crystal  symmetry  system  method  remark  result
La2Pd4AgSi3  P-4m2  (001) surface  ML-DFT (r2SCAN)  -  vacuum work function 2.94 eV
CaCrP<sub>2</sub>O<sub>7</sub>  P-1  at 300 K  ML-DFT (r2SCAN)  -  lattice contribution to thermal conductivity in the isotopically pure limit 2.53 W m-1 K-1
Ra<sub>2</sub>HfH<sub>8</sub>  Immm  -  ML-DFT (r2SCAN)  without LO-TO splitting  ω<sub>max</sub>(Γ) 1531 cm-1
K<sub>x</sub>Na<sub>1−x</sub>TaO<sub>3</sub> (x = 0.5)/PbHf<sub>x</sub>Ge<sub>1−x</sub>O<sub>3</sub> (x = 0.5) heterojunction (substrate: LSAT(001))  -  -  an ML model of a dielectric-dependent hybrid with spin–orbit coupling  this method failed a lab check  conduction band offset ΔE<sub>c</sub> (positive if lower in K<sub>0.5</sub>Na<sub>0.5</sub>TaO<sub>3</sub>) 0.16 eV
a-Al<sub>0.6</sub>Sn<sub>0.4</sub>O<sub>1.24</sub>N<sub>0.31</sub> on a 4H-SiC substrate  -  -  ML-r²SCAN with hybrid band edges  a learned potential made the glass; this method failed a lab check  conduction band offset ΔE<sub>c</sub> (positive if lower in 4H-SiC) -1.02 eV
Cs3VTe3S  Pnma  at 300 K  ML-r²SCAN+rVV10  -  lattice contribution to thermal conductivity in the isotopically pure limit 0.273 W m-1 K-1
Y2Ni2S3  R-3m  (0001) surface  ML-DFT (r2SCAN)  -  vacuum work function 4.94 eV
monolayer WSSe (S side down) on graphite  -  -  ML-r²SCAN+rVV10 with HSE06 band edges  this method failed a lab check  barrier height Φ<sub>Bn</sub> 0.49 eV
(-111) TlCe<sub>4</sub>ReO<sub>10</sub> surface  P-1  -  ML-DFT (r2SCAN)  -  IP 3.83 eV
Ti<sub>6</sub>Zn<sub>5</sub>Al  Cmmm  -  ML-DFT (r2SCAN)  -  room-temperature resistivity 34.8 micro-ohm cm
Mg<sub>4</sub>Si<sub>7</sub>O<sub>18</sub>  Cccm  silicon on the oxygen site (SiO)  ML-hybrid DFT (HSE06)  further charges may be stable  ε(+/0) − E<sub>v</sub> 3.60 eV
Cd5OS4  I-4  -  ML-DFT (r2SCAN)  -  modulus of rigidity 16.7 GPa
Mg<sub>8</sub>ScSe<sub>7</sub>F<sub>48</sub>  R-3  -  ML-DFT (r2SCAN)  -  incompressibility 23.1 GPa
SmIr<sub>12</sub>  I4/mmm  neutral iridium vacancy (VIr), Ir-rich  ML-DFT (r2SCAN)  -  formation energy E<sub>f</sub> 0.77 eV
(01-12) SrNi<sub>2</sub>V<sub>2</sub>O<sub>8</sub> surface  R-3  from the bulk band edges  ML-hybrid DFT (HSE06)  -  IP 7.83 eV
Ca<sub>3</sub>Mn<sub>6</sub>Co<sub>4</sub>Pt<sub>2</sub>O<sub>25</sub>  P2<sub>1</sub>/c  -  ML-hybrid DFT (HSE06)  -  electronic contribution to the dielectric constant 6.65